Crystal & Space group & Case & Method & Remark & Result \\
\hline
GaZr$_2$NbO$_8$ & Cm, No. 8 & - & ML-HSE06 & - & estimated band gap 4.37 eV \\
monolayer GeS on PdBi2 & - & - & ML-r2SCAN+rVV10 with HSE06 band edges & this method failed a lab check & electron barrier 0.83 eV \\
C$_{12}$H$_{13}$Cl$_3$O & P2$_1$, No. 4 & - & ML-r2SCAN & - & bulk modulus 9.3 GPa \\
C$_6$H$_7$BrO$_3$ & R32, No. 155 & - & ML-HSE06, on the structure from r2SCAN & - & electronic permittivity 2.58 \\
Li$_4$PdO$_4$ & P2$_1$/c, No. 14 & - & ML-r2SCAN, without spin-orbit coupling, over all directions & - & electron effective mass 3.0 electron masses \\
Al$_6$AsP$_5$ & Cm, No. 8 & Si substituting for P & an ML model of the study of a defect (r2SCAN+rVV10, against HSE06's band edges) & further charges may be stable & defect's formation energy in mid-gap, under the growth that favours it 1.13 eV \\
La4Bi2AsS & Imma & - & ML-r2SCAN+rVV10 & - & estimated band gap 0.00 eV \\
two-layer TaNi$_2$Se$_3$ slab & - & - & ML-r2SCAN+rVV10 & this method failed a lab check & work of separation 0.343 J/m² \\
ZrSiTe–1L BiOI interface & - & - & ML-r2SCAN+rVV10 & - & unrelaxed work of separation 0.22 J/m² \\
TaSi$_2$(10$\bar{1}$1) [P6$_4$22] on a NbSb$_2$(20$\bar{1}$) [C2/m] substrate & - & - & ML-r2SCAN+rVV10 & this method failed a lab check & work of separation 1.90 J/m² \\
amorphous Mg39Mo47Co14 & - & - & ML-r2SCAN & a learned potential made the glass; the modulus is about 15% above a fully relaxed glass's & Young's modulus 91 GPa \\
melt-quenched amorphous B$_2$O$_3$–HfO$_2$ (37.9 mol% B$_2$O$_3$, 62.1 mol% HfO$_2$) & - & - & ML-r2SCAN+rVV10 & a learned potential made the glass & density 5.80 g/cm³ \\